Rough figures, taken from calculations and perturbed at random.

Entry for Sn on In's site next to W on In's site in InGaZnO4 (P2/m, an ordered alloy) (remark: Sn_In–W_In(+4) may not be converged): approximate HSE06 transition level above valence band (+4/+3) = about 1.85 eV.
Based on approximate HSE06, the binding energy (positive if they attract) (Al_Zr(0) + Hf_Zr(0) → Al_Zr–Hf_Zr(0)) for the $\mathrm{Hf_{Zr}}$–$\mathrm{Al_{Zr}}$ pair in monoclinic zirconium(IV) oxide is estimated at about -0.5 eV.
Here the shift of the electron barrier for B for Si in plane 4 (site 1, with 4 Si as neighbours) at a contact of amorphous Ti0.50Si0.50 on Si, sample 9 is given by approximate r2SCAN (VASP, relaxed, k points: 4) as 0.39 eV.
Based on approximate r2SCAN with HSE06 band edges, the hole barrier for a Mo gate on amorphous ZrO$_2$ (remark: a learned potential made the glass; doubtful) is estimated at 3.72 eV.
Approximate HSE06 with spin–orbit coupling predicts the hole barrier from the first layer into the second for the In$_{0.1875}$Ga$_{0.8125}$As$_{0.5}$P$_{0.5}$–Al$_x$Ga$_{1-x}$As (x = 0.0625) heterointerface, strained to GaAs (001) to be about -0.1 eV.
Q: What is the approximate HSE06 transition level above valence band (+2/0) for the $\mathrm{N_{O}}$–$\mathrm{Mg_{Hf}}$ pair in ordered Hf$_{0.5}$Zr$_{0.5}$O$_2$ (Pc, alloy with ordered site occupancy) (remark: the host may rearrange around Mg_Hf–N_O(0))? A: about 2.2 eV.
For the $\mathrm{F_{i}}$–$\mathrm{Sr_{Hf}}$ pair in monoclinic hafnium(IV) oxide (P2$_1$/c) (remark: Sr_Hf–F_i(-1) can rearrange into a lower defect; the host may rearrange around Sr_Hf–F_i(-1); Sr_Hf–F_i can rearrange into a lower defect), we find the approximate HSE06 metastable transition level below conduction band (-1/-2) to be 3.4 eV.
For the shift of the electron barrier for As replacing Si in atomic plane 2 of the interface between amorphous Ti$_{0.50}$Si$_{0.50}$ and Si (site 7, coordinated to 2 Ti and 4 Si, wide sample 1), the approximate HSE06 with spin–orbit coupling value is about 0.0 eV.
With exchange and correlation described by approximate HSE06, the binding energy (positive if they attract) (Fermi level at mid-gap) for the $\mathrm{S_{Si}}$–$\mathrm{P_{Si}}$ pair in Si (elemental silicon) is about 0.88 eV.
If you need the binding energy (positive if they attract) (between neutral defects) for the $\mathrm{F_{O}}$–$\mathrm{F_{O}}$ pair in θ-aluminum(III) oxide, approximate HSE06 gives 1.7 eV.
